Machine-learning estimates, not calculations

{"formula": "Hf3Al3C5(0001) covered by PdTe(10-10)", "xc": "estimated r2SCAN+rVV10", "work of separation [J/m²]": 2.14}
{"formula": "PbF2(111) covered by WSi2(101)", "xc": "estimated r2SCAN+rVV10", "remark": "this method failed a lab check: work of separation", "work of separation [J/m²]": 0.71}
{"formula": "BaBr2(001) covered by Fe(110)", "xc": "estimated r2SCAN+rVV10", "remark": "this method failed a lab check: work of separation", "work of separation [J/m²]": 0.66}
{"formula": "Zr(10-10) covered by Ho(0001)", "xc": "estimated r2SCAN+rVV10", "work of separation [J/m²]": 2.91}
{"formula": "Fm-3m Pb(111) on Fd-3m LuIr2(110)", "xc": "estimated r2SCAN+rVV10", "work of separation [J/m²]": 2.64}
{"formula": "InTe(100) covered by TiSe(10-10)", "xc": "estimated r2SCAN+rVV10", "work of separation [J/m²]": 0.69}
{"formula": "Sn(100) in contact with SrF2(110)", "xc": "estimated r2SCAN+rVV10", "remark": "this method failed a lab check: a work of adhesion's change between two substrates", "work of separation [J/m²]": 0.32}
{"formula": "MgI2(0001) covered by monoclinic MoO2(010)", "xc": "estimated r2SCAN+rVV10", "remark": "this method failed a lab check: work of separation", "work of separation [J/m²]": 0.23}
{"formula": "YGa2(10-11) covered by hexagonal C(0001)", "xc": "estimated r2SCAN+rVV10", "work of separation [J/m²]": 0.34}
{"formula": "Cmcm Hf3AlN(010) on P-4m2 CdZnTe2(100) [zincblende (110)]", "xc": "estimated r2SCAN+rVV10", "remark": "this method failed a lab check: work of separation", "work of separation [J/m²]": 2.13}
{"formula": "GaP(111)B covered by MoSi2(110)", "xc": "estimated r2SCAN+rVV10", "remark": "this method failed a lab check: work of separation", "work of separation [J/m²]": 1.81}
{"formula": "Y6WO12(10-11) covered by TaNi3(001)", "xc": "estimated r2SCAN+rVV10", "remark": "this method failed a lab check: work of separation", "work of separation [J/m²]": 2.13}
{"formula": "Im-3m W(110) on Pbcn BiVO4(010)", "xc": "estimated r2SCAN+rVV10", "remark": "this method failed a lab check: work of separation", "work of separation [J/m²]": 1.96}
{"formula": "RbYS2(0001) covered by NbAs(001)", "xc": "estimated r2SCAN+rVV10", "remark": "this method failed a lab check: work of separation", "work of separation [J/m²]": 0.25}
{"formula": "CaTiO3(010) covered by La3TaO7(100)", "xc": "estimated r2SCAN+rVV10", "work of separation [J/m²]": 1.58}
{"formula": "I4/mcm Mo2B(001) on Aem2 Bi2TeO5(100)", "xc": "estimated r2SCAN+rVV10", "remark": "this method failed a lab check: work of separation", "work of separation [J/m²]": 2.89}
{"formula": "Dy(10-11) covered by ZrB2(0001)", "xc": "estimated r2SCAN+rVV10", "work of separation [J/m²]": 4.35}
{"formula": "CoAl(110) covered by Ta5B6(010)", "xc": "estimated r2SCAN+rVV10", "work of separation [J/m²]": 5.08}
{"formula": "BaMg2As2(0001) covered by RuO2(100)", "xc": "estimated r2SCAN+rVV10", "remark": "this method failed a lab check: work of separation", "work of separation [J/m²]": 1.32}
{"formula": "I-42m Cu2ZnGeSe4(001) on Fm-3m CaO(100)", "xc": "estimated r2SCAN+rVV10", "work of separation [J/m²]": 0.78}
{"formula": "PtO2(100) covered by ZnSnP2(110)", "xc": "estimated r2SCAN+rVV10", "work of separation [J/m²]": 2.33}
{"formula": "MgSc2S4(110) covered by Mo(110)", "xc": "estimated r2SCAN+rVV10", "remark": "this method failed a lab check: work of separation", "work of separation [J/m²]": 1.82}
{"formula": "P6/mmm ThIr5(10-10) on P63/mmc Tm(10-11)", "xc": "estimated r2SCAN+rVV10", "work of separation [J/m²]": 4.88}
{"formula": "KAs(010) covered by As(0001)", "xc": "estimated r2SCAN+rVV10", "remark": "this method failed a lab check: work of separation", "work of separation [J/m²]": 0.32}